crystal & space group & method & remark & result \\
\hline
amorphous hafnium zirconium titanium oxide (Zr/(Hf+Zr+Ti) = 0.1, Ti/(Hf+Zr+Ti) = 0.1) & - & ML-r²SCAN & a learned potential made the glass & static dielectric constant 20 \\
monoclinic Sc$_3$Au & No. 12 & ML-r²SCAN & - & predicted band gap 0.0 eV \\